Machine-learning estimates for possibly hypothetical materials (not first-principles results)

| crystal | space group | system | theory | remark | result |
|---|---|---|---|---|---|
| Zr(0001)–MgAl2O4(001) (spinel type) interface | - | - | ML-r²SCAN+rVV10 with HSE06 band edges | - | electron barrier 2.27 eV |
| Sr3Ni/amorphous ZrO2 interface, with 7 O/nm² at the interface | - | - | ML-DFT-r2SCAN | a learned potential made the glass | unrelaxed work of separation 3.04 J/m² |
| KLaTe2 | R-3m | phosphorus interstitial defect, in the growth regime where the defect forms most readily | ML-r²SCAN+rVV10 with HSE06 band edges | further charges may be stable | formation energy with Fermi level in mid gap 2.14 eV |
| In2RhS4(114) surface | Imma | - | ML-DFT-r2SCAN | - | work function 4.90 eV |
| Ge5O(AsO4)6 | P-1 | - | ML-DFT-HSE06 | - | estimated band gap 4.55 eV |
| P42/mnm NiF2(100) on F-43m CdS(110) | - | - | ML-r²SCAN+rVV10 with HSE06 band edges | - | valence offset (film less substrate) -1.79 eV |
| Ti4Be2O | Fd-3m | (310) surface | ML-DFT-r2SCAN | - | adsorption energy of F by r2SCAN -3.05 eV |
| PtAl7 | Fm-3m | - | ML-DFT-r2SCAN | - | shear modulus 50 GPa |
| magnesium in copper at 700 K | - | - | ML-DFT-r2SCAN | - | free energy of segregation to grain boundaries -0.45 eV |
| Cmcm ZrSi(001) on I4/mcm AgAuF4(112) | - | - | ML-r²SCAN+rVV10 with HSE06 band edges | this method failed a lab check | electron barrier 0.73 eV |
| Al0.5Ga0.5As0.8125Sb0.1875/InxAl1−xAs (x = 0.6875) heterojunction, pseudomorphic on GaAs(110) | - | - | ML-HSE06 + SOC | this method failed a lab check | electron barrier from the first layer into the second -0.42 eV |
| LiGa3As2S2 | Pmc21 | - | ML-DFT-HSE06 | - | energy of formation -0.77 eV/atom |
| a-SnO2-ZnO-ZrO2 (molar ratio 73:23:4) | - | - | ML-r²SCAN+rVV10 | a learned potential made the glass | Young's modulus 124 GPa |
| Cs2AmF6 | P-3m1 | - | ML-DFT-r2SCAN | - | mean electron mass 36 m_e |
| InAsSe4 | I-4 | native arsenic interstitial | ML-r²SCAN+rVV10 with HSE06 band edges | further charges may be stable | transition level above valence band (+1/0) 0.99 eV |
| interface between Na and InAlP2(001) | - | - | ML-DFT-r2SCAN | - | interface energy -0.46 J/m² |
| rhombohedral RbNdS2(10-14) on cubic BP(110) | - | - | ML-r²SCAN+rVV10 with HSE06 band edges | 4f levels left out | valence offset (film less substrate) -0.67 eV |
| amorphous Y0.8Si0.2O1.6–InGaP2 interface | - | - | ML-r²SCAN with hybrid band edges | a learned potential made the glass; this method failed a lab check | electron barrier 2.11 eV |
| a-SiO2-Na2O-P2O5-BaO (molar ratio 77.9:11:5.2:5.8) | - | - | ML-r²SCAN+rVV10 | a learned potential made the glass | formation energy -2.86 eV/atom |
| TaSi on amorphous ZrO2 with 7 O/nm² between them | - | - | ML-DFT-r2SCAN | a learned potential made the glass | unrelaxed work of separation 2.76 J/m² |
| Sr2V3(PF6)F18 | P1 | - | ML-DFT-HSE06 | - | estimated band gap 4.74 eV |
| Tl(0001) on TiAl-ended Ti3AlC(001) (antiperovskite structure) | - | - | ML-r²SCAN+rVV10 | this method failed a lab check | work of separation 1.49 J/m² |
| K2ScIO6 | R-3m | - | ML-DFT-r2SCAN | - | mean electron mass 0.73 m_e |
| InGaAl2Cl8 | P1 | - | ML-DFT-HSE06 | - | estimated band gap 4.93 eV |
| amorphous Ge26Si54Te20 | - | - | ML-r²SCAN with HSE06's shift | a learned potential made the glass; this method failed a lab check | estimated Tauc gap 0.79 eV |
| amorphous Se56H38N6 at 2.355 g/cm³ | - | - | ML-r²SCAN+rVV10 | a learned potential made the glass | Young's modulus 38.9 GPa |
| amorphous Ge40Te28Se32 | - | - | ML-r²SCAN with HSE06's shift | a learned potential made the glass; this method failed a lab check | estimated Tauc gap 0.72 eV |
| Pd3As2Se6S2 | P-3m1 | - | ML-DFT-HSE06 | - | electronic permittivity 8.2 |
| β-(AlxGa1−x)2O3 (x = 0.625)/β-(AlxGa1−x)2O3 (x = 0.75) heterojunction, pseudomorphic on β-Ga2O3(−201) | - | - | an ML model of a dielectric-dependent hybrid + SOC | this method failed a lab check | electron barrier from the first layer into the second 0.18 eV |
| ZrAg on ZnO(000-1) | - | - | ML-DFT-r2SCAN | - | interface energy -3.29 J/m² |
| Au(111) on Ti-ended Ti3SiC2(0001) (312 MAX structure) | - | - | ML-r²SCAN+rVV10 | this method failed a lab check | work of separation 4.34 J/m² |
| Ti3Zr2Mn3 | Immm | - | ML-DFT-r2SCAN | - | plasma frequency 3.77 eV |